Rough figures, taken from calculations and perturbed at random.

When Ni migration by the vacancy mechanism in MgO (Fm-3m, rock-salt, on Mg's site, paired with a vacancy of Mg, charge -2, unpaired electrons: 2) is treated with approximate DFT-HSE06, the migration barrier (in all three dimensions) is 1.86 eV.
Within the approximate DFT-r2SCAN approximation, the migration barrier (in all three dimensions) for Si diffusing interstitially in CdTe (cadmium telluride) (F$\bar{4}$3m, zinc-blende, 2+ charge state) takes the value 0.7 eV.
What does approximate DFT-r2SCAN give for the migration barrier (in all three dimensions) of Mg diffusing interstitially in Sc$_2$O$_3$ (scandia) (Ia$\bar{3}$, bixbyite, 2+ charge state) (remark: 1 of the search's elastic bands or relaxations gave no result, which could hide a lower path)? 1.7 eV.
Within the approximate DFT-HSE06 approximation, the migration barrier (in all three dimensions) for F migration by the vacancy mechanism in MgO (Fm-3m, rock-salt, on O's site, paired with a vacancy of O, charge +3) (remark: The guest and the vacancy have formal charges of one sign, so they may repel, and be kept together only by the definition) takes the value 1.5 eV.
At the approximate DFT-HSE06 level, the migration barrier (in all three dimensions) for Ge migration by the interstitial mechanism in BeO (P63mc, wurtzite, charge +4) (remark: In r2SCAN another form that isn't compact lies up to 0.2 eV below the one that the barrier counts from) is 2.7 eV.
This section concerns As-vacancy-assisted migration of As-site Se in ordered In$_{0.5}$Ga$_{0.5}$As (P$\bar{4}$m2, ordered zinc-blende, 2+ charge state) (remark: The guest and the vacancy have formal charges of one sign, so they may repel, and be kept together only by the definition), whose migration barrier (within the (0 0 1) plane) in approximate DFT-HSE06 is about 2.1 eV.
If approximate DFT-HSE06 is used for Si diffusing interstitially in ZnSe (zinc selenide) (F$\bar{4}$3m, zinc-blende, neutral charge state), the resulting migration barrier (in all three dimensions) is about 0.85 eV.
Using approximate DFT-HSE06, we find that the migration barrier (in all three dimensions) for Hf diffusing interstitially in GaSb (gallium antimonide) (F$\bar{4}$3m, zinc-blende, 1+ charge state, unpaired electrons: 3) (remark: If the spin changes on the way, to 1 unpaired electrons, the barrier in r2SCAN could be as low as 1.19 eV) is 1.19 eV.
The approximate DFT-r2SCAN result for the migration barrier (along [0 1 0]) of Hf migration by the interstitial mechanism in YF3 (Pnma, orthorhombic, charge +2) (remark: At the highest saddle the closed shell isn't the lowest electronic state) is 1.50 eV.
Evaluating the migration barrier (within the (0 0 1) plane) for Pd diffusing interstitially in La$_2$O$_3$ (lanthana) (P$\bar{3}$m1, hexagonal, 2+ charge state) with approximate DFT-r2SCAN gives about 1.87 eV.
In the approximate DFT-r2SCAN description of In migration by the vacancy mechanism in TiSi2 (Fddd, C54, on Ti's site, paired with a vacancy of Ti), the migration barrier (along [1 0 1]) is 3.67 eV.
Estimated migration barrier (along [0 0 1]) for Zn diffusing interstitially in HfSiO$_4$ (hafnium silicate) (I4$_1$/amd, zircon-type, neutral charge state) (approximate DFT-r2SCAN): 0.30 eV.
Within approximate DFT-HSE06, the migration barrier (in all three dimensions) for Ge diffusing interstitially in Y$_3$Al$_5$O$_{12}$ (YAG) (Ia$\bar{3}$d, garnet, 4+ charge state) (remark: r2SCAN's barrier changed by -0.59 eV from the smaller supercell to the larger, so it may not be converged in the cell's size; In r2SCAN a form with the displaced host atom further from the guest, or the host further rearranged, lies up to 0.6 eV below the lowest compact form) comes to about 1.45 eV.
Density functional theory with approximate DFT-HSE06 puts the migration barrier (in all three dimensions) for Sb diffusing interstitially in GaAs (gallium arsenide) (F$\bar{4}$3m, zinc-blende, 1+ charge state) at 1.15 eV.
The migration barrier (within the (0 0 1) plane) obtained with approximate DFT-r2SCAN for Cl diffusing interstitially in WSe$_2$ (tungsten diselenide) (P6$_3$/mmc, bulk 2H, 1- charge state) (remark: r2SCAN's barrier changed by -0.29 eV from the smaller supercell to the larger, so it may not be converged in the cell's size) is 1.42 eV.
The approximate DFT-r2SCAN data give the migration barrier (within the (0 0 1) plane) for Pd diffusing interstitially in AlN (aluminum nitride) (P6$_3$mc, wurtzite, neutral charge state) as about 0.97 eV.
The approximate DFT-r2SCAN result for the migration barrier (within the (0 0 1) plane) of Ti-vacancy-assisted migration of Ti-site W in Ti (titanium) (P6$_3$/mmc, hcp) is 1.08 eV.
As for Co migration by the interstitial mechanism in WSe2 (P63/mmc, bulk 2H, charge 0, unpaired electrons: 1) (remark: At the lowest form or the saddle a carrier is only weakly bound, and spreads over much of the supercell), the migration barrier (within the (0 0 1) plane) with approximate DFT-HSE06 comes out at about 0.28 eV.
